Surrogate-model predictions for known or invented materials:

formula, space group, case, method, E_vac − E_VBM [eV]
C10H15N5O2, "P2/c, monoclinic", "(0 1 1) surface plane, from the bulk band edges", ML-hybrid DFT (HSE06), 6.2
Y2Ti2TeSeO5, "Cm, monoclinic", "(0 2 1) surface plane, from the bulk band edges", ML-hybrid DFT (HSE06), 5.3
nickel zinc manganese oxide (Ni2ZnMnO4), "P2/m, monoclinic", "(1 0 0) surface plane, from the bulk band edges", ML-r2SCAN+U, 4.3
Al3O5H, C2/c, "(110) surface, from the bulk band edges", ML-hybrid DFT (HSE06), 8.3